Compound  Space group  System  Functional  Remark  Result
orthorhombic Zr4BN2  Ima2  neutral vacant zirconium site (Va_Zr), Zr-rich  ML-DFT (r2SCAN)  -  formation energy 3.39 eV
a-As12Sb21Te67  -  -  ML-r2SCAN+D3  a learned potential made the glass  formation energy 0.05 eV/atom
cubic Mg3CdTe4  P-43m  cadmium-on-tellurium antisite (Cd_Te)  ML-r2SCAN+rVV10 with HSE06 band edges  further charges may be stable  transition level above valence band (0/-1) 2.43 eV
amorphous Ge15Se62Te23  -  -  ML-r2SCAN+D3  a learned potential made the glass  formation energy -0.03 eV/atom
stack with a mixed oxide of yttrium (75%) and promethium (25%) between amorphous SiO2 and amorphous HfO2  -  -  ML-DFT (r2SCAN)  a learned potential made the glass; this method failed a lab check; the HfO2 is largely crystalline  threshold shift -0.435 V
amorphous Ta60Si34Sr6 oxynitride with 30% N  -  -  ML-hybrid DFT (HSE06)  a learned potential made the glass  predicted gap with tail states 3.38 eV
monoclinic AgNb3O8  P21/c  -  ML-r2SCAN, quasi-harmonic to first order  -  mean linear thermal expansion at 300 K by r2SCAN 7.0 10⁻⁶/K
P3121 SiO2(10-10) on I-42d AgGaTe2(110)  -  -  ML-r2SCAN+rVV10 with HSE06 band edges  -  valence offset (film less substrate) -3.79 eV